Neural-network predictions (not calculations).

Crystal & Space group & Theory & Absorption threshold for vertical transitions at α = 10 μm⁻¹ [eV] \\
\hline
LaB5O9 & P21/c & ML-r²SCAN shifted to the HSE06 gap & 8.11 \\
K₂Al₂TiO₆ & C2/m, #12 & ML-r²SCAN shifted to the HSE06 gap & 5.38 \\
H3C6SI2Cl & P-1 & ML-r²SCAN+rVV10 shifted to the HSE06 gap & 3.69 \\
Na₂SrGaCu₃O₆ & Fdd2, #43 & ML-r²SCAN+U shifted to the HSE06 gap & 3.12 \\
Cu₂CdI₃Br & Cm, #8 & ML-r²SCAN+rVV10 shifted to the HSE06 gap & 3.65 \\
RbNd2CuS4 & P-31c & ML-r²SCAN shifted to the HSE06 gap & 3.21 \\
AgHgRhF₆ & P3̄1c, #163 & ML-r²SCAN shifted to the HSE06 gap & 3.19 \\
K₅Ac₃La₂F₂₀ & Cmm2, #35 & ML-r²SCAN shifted to the HSE06 gap & 9.37 \\